# Surrogate-model predictions for known or invented materials (not first-principles results)

With ML-r2SCAN on a learned potential's paths, we obtain for interstitial Al diffusion in cubic V2AlC (Fm-3m) (path: the easiest) a migration energy ΔEm of 0.21 eV.
Calculations on Sr migration by the interstitial mechanism in Sr3Y(CN2)2F5 (Cm) (charge: 2, path: the easiest) with ML-r2SCAN on a learned potential's paths yield a migration energy ΔEm of 0.97 eV.
With ML-r2SCAN on a learned potential's paths, we obtain for vanadium vacancy (v_V) diffusion in orthorhombic V5As4 (Amm2) (path: the easiest) a migration energy ΔEm of 2.21 eV.
With ML-HSE06 on a learned potential's paths, we obtain for interstitial S diffusion in orthorhombic Na3AgS2 (Ibam) (path: the easiest) a migration energy ΔEm of 0.71 eV.
With ML-r2SCAN on a learned potential's paths, we obtain for Sr vacancy (V_Sr) diffusion in tetragonal Sr4Si3TiO12 (I4mm) (ion charge: 2, path: the easiest) a migration energy ΔEm of 3.77 eV.
Calculations on Hf vacancy (V_Hf) diffusion in monoclinic GdHfTaO6 (P21/c) (ion charge: 2, path: the easiest) with ML-HSE06 on a learned potential's paths yield a migration energy ΔEm of 2.91 eV.
With ML-r2SCAN on a learned potential's paths, we obtain for Cu vacancy (V_Cu) diffusion in orthorhombic Cu5Ga3 (Cmmm) (path: the easiest) a migration energy ΔEm of 0.64 eV.
Calculations on Pr vacancy (V_Pr) diffusion in trigonal PrCrTeO6 (P-31c) (ion charge: 3, path: the easiest) with ML-r2SCAN+U on a learned potential's paths yield a migration energy ΔEm of 3.68 eV.
With ML-HSE06 on a learned potential's paths, we obtain for Ga migration by the interstitial mechanism in BiGa3O6 (Pnma) (charge: 2, path: the easiest) a migration energy ΔEm of 0.92 eV.
Calculations on Zn migration by the vacancy mechanism in CaZn2 (Imma) (path: the easiest) with ML-r2SCAN on a learned potential's paths yield a migration energy ΔEm of 0.65 eV.
Calculations on S vacancy (V_S) diffusion in cubic Mg6ZrS8 (Fm-3m) (ion charge: -2, path: the easiest) with ML-HSE06 on a learned potential's paths yield a migration energy ΔEm of 1.62 eV.
With ML-HSE06 on a learned potential's paths, we obtain for In vacancy (V_In) diffusion in tetragonal AuInSiTe4 (I-4) (ion charge: 2, path: the easiest) a migration energy ΔEm of 1.15 eV.
With ML-r2SCAN on a learned potential's paths, we obtain for O vacancy (V_O) diffusion in tetragonal Ba2SnO4 (I4/mmm) (ion charge: -2, path: the easiest) a migration energy ΔEm of 0.57 eV.
With ML-HSE06 on a learned potential's paths, we obtain for Fe vacancy (V_Fe) diffusion in β-Fe2O3 (ion charge: 3, path: the easiest) a migration energy ΔEm of 1.39 eV.
Calculations on B vacancy (V_B) diffusion in orthorhombic NiB (Cmcm) (path: the easiest) with ML-r2SCAN on a learned potential's paths yield a migration energy ΔEm of 0.88 eV.
Calculations on Zn vacancy (V_Zn) diffusion in cubic Hf3Zn3N (Fd-3m) (path: the easiest) with ML-r2SCAN on a learned potential's paths yield a migration energy ΔEm of 0.78 eV.
Calculations on Te vacancy (V_Te) diffusion in trigonal SnSc4Te7 (P-3m1) (ion charge: -2, path: the easiest) with ML-HSE06 on a learned potential's paths yield a migration energy ΔEm of 1.44 eV.
With ML-r2SCAN on a learned potential's paths, we obtain for Si migration by the interstitial mechanism in Zr3Fe2Si3 (Cmcm) (path: the easiest) a migration energy ΔEm of 1.93 eV.
Calculations on Ge migration by the vacancy mechanism in ZnBeGe2N4 (I-42m) (charge: 2, path: the easiest) with ML-r2SCAN on a learned potential's paths yield a migration energy ΔEm of 2.37 eV.
Calculations on Ta vacancy (V_Ta) diffusion in monoclinic Ta8Co2Bi (C2/m) (path: the easiest) with ML-r2SCAN on a learned potential's paths yield a migration energy ΔEm of 1.20 eV.
Calculations on interstitial Te diffusion in monoclinic CoPt3Te8 (C2/m) (path: the easiest) with ML-r2SCAN on a learned potential's paths yield a migration energy ΔEm of 0.43 eV.
Calculations on Ba vacancy (V_Ba) diffusion in orthorhombic BaCuO2 (Cmcm) (ion charge: 2, path: the easiest) with ML-HSE06 on a learned potential's paths yield a migration energy ΔEm of 1.33 eV.
Calculations on Fe migration by the vacancy mechanism in FeNbO4 (P2/c) (charge: 3, path: the easiest) with ML-HSE06 on a learned potential's paths yield a migration energy ΔEm of 1.93 eV.
With ML-HSE06 on a learned potential's paths, we obtain for Ca vacancy (V_Ca) diffusion in orthorhombic CaSeO3 (Pnma) (ion charge: 2, path: the easiest) a migration energy ΔEm of 1.55 eV.